Task: estimate the ML-RPBE result for an AlMgO4V(001) slab (P4_122, No. 91).
Answer: N adsorption energy (RPBE) 0.59 eV

Q: What does ML-r2SCAN+U and HSE06 give for Mn2Al2TlF11 (P2)?
A: The static relative permittivity is 10.2.

Q: What does ML-r2SCAN give for a K5Na(111) slab (C2/m, No. 12)?
A: The adsorption energy E_ads of O at the r2SCAN level is -1.16 eV.

Task: estimate the ML-r2SCAN+rVV10 result for the rhenium trioxide (110) (rhenium trioxide type)/cobalt(0001) interface (remark: this method failed a lab check).
Answer: ideal work of separation (W_sep) 1.41 J/m^2

Q: What does ML-r2SCAN give for BaSrNBr (R-3m)?
A: The formation energy per atom is -1.51 eV atom⁻¹.

Task: estimate the ML-r2SCAN result for a crystalline Zr3Mg gate on alumina, with 4.5 interfacial O atoms per nm² (remark: a learned potential made the glass; this method failed a lab check).
Answer: EWF 3.48 eV

Task: estimate the ML-r2SCAN+rVV10 result for AcBiK2Te4 (P2/m, No. 10).
Answer: electron effective mass 0.31 m₀

Q: What does ML-DD-RSH-CAM give for a gallium interstitial in Ga2P4Sr3 (C2/c, No. 15) (remark: further charges may be stable)?
A: The ε(+1/0) − E_v is 1.49 eV.